compound & symmetry & functional & limiting efficiency of a 0.5-micrometre-thick solar cell based on the direct absorption spectrum [%] \\
\hline
SrLaCoMnO6 & No. 2 & ML-r²SCAN+U shifted to the HSE06 gap & 10 \\
Cs3Ca2PaS6 & No. 12 & ML-r²SCAN+rVV10 shifted to the HSE06 gap & 1 \\
Ca2Ga2S5 & No. 164 & ML-r²SCAN+rVV10 shifted to the HSE06 gap & 13 \\
KLiY2Te4 & P2/m & ML-r²SCAN+rVV10 shifted to the HSE06 gap & 7 \\
RbBaCd3Sb3 & No. 25 & ML-r²SCAN+rVV10 shifted to the HSE06 gap & 10 \\
CuPdCl6 & No. 12 & ML-r²SCAN+rVV10 shifted to the HSE06 gap & 24 \\
Re7H8BClO3 & P2/c & ML-r²SCAN+rVV10 shifted to the HSE06 gap & 17 \\
C13H9N3O6S2 & No. 2 & ML-r²SCAN+rVV10 shifted to the HSE06 gap & 7 \\
K6MnCl8 & No. 225 & ML-r²SCAN+U shifted to the HSE06 gap & 0 \\
Rb4US5 & I4 & ML-r²SCAN shifted to the HSE06 gap+SOC & 16 \\
GdMgSc5O10 & No. 29 & ML-r²SCAN shifted to the HSE06 gap & 0 \\
Ca2AlFe2RhO8 & No. 176 & ML-r²SCAN+U shifted to the HSE06 gap & 5 \\
SrLaPS & R3m & ML-r²SCAN+rVV10 shifted to the HSE06 gap & 24 \\
CaAlInO4 & No. 63 & ML-r²SCAN+U shifted to the HSE06 gap & 0 \\
CsUO2(TeO3)Cl & No. 14 & ML-r²SCAN shifted to the HSE06 gap & 0 \\
CaNiCrO(SO4)2 & Pnma & ML-r²SCAN+U shifted to the HSE06 gap & 1 \\
K3ScAs2 & Ibam & ML-r²SCAN+rVV10 shifted to the HSE06 gap & 18 \\
Ca2K2S5 & No. 164 & ML-r²SCAN+rVV10 shifted to the HSE06 gap & 3 \\
NaRbTl2Se2 & No. 164 & ML-r²SCAN+rVV10 shifted to the HSE06 gap & 17 \\
CsNbBr3Cl3 & No. 160 & ML-r²SCAN+rVV10 shifted to the HSE06 gap & 10 \\
Rb6CaBr8 & No. 225 & ML-r²SCAN+rVV10 shifted to the HSE06 gap & 0 \\
CaIn2S4 & No. 121 & ML-r²SCAN+rVV10 shifted to the HSE06 gap & 6 \\
Cu20Fe2O13 & No. 5 & ML-r²SCAN shifted to the HSE06 gap & 21 \\
KCu4(AsO4)3 & No. 15 & ML-r²SCAN shifted to the HSE06 gap & 0 \\